Estimates, from a fitted model

For each compound: ML-estimated thermal conductivity k [W/(m K)]; ML-estimated formation enthalpy [eV/at.]; ML-estimated Debye θ [K]; ML-estimated bulk modulus B [GPa]; ML-estimated Young's modulus [GPa]
CoBr3: 1.28 -0.59 150 14.9 23.3
TaSiSe: 14.3 -0.74 290 61 119
InHF4: 3.13 -2.41 290 31.4 47.6
Zn2.92Ga0.08As2: 2.46 -0.26 270 65 75
Na6InNi3As5: 1.50 -0.46 240 35.8 49.0
Au3PSe4: 0.69 -0.04 140 43.1 35.6
Lu2Mg0.5Cd0.5S4: 2.54 -1.97 250 78 74
Ba2MgAs2: 1.05 -1.18 210 37.1 52
InAs0.95P0.05: 12.4 -0.30 250 59 71
Sc0.95In0.05BO3: 16.5 -3.31 700 166 209
Lu4Si3O12: 6.0 -3.62 450 158 187
ErPdP: 2.84 -1.35 290 130 155
Sc1.2Pt2.8AsTe4 [C2/m]: 1.67 -0.73 210 86 94
Li0.88Nb3O1.17N2.83 [P63/mcm]: 14.7 -1.55 460 221 297
Ce2W: 8.8 0.06 160 53 62
KZnO: 3.01 -1.36 280 36.9 48.6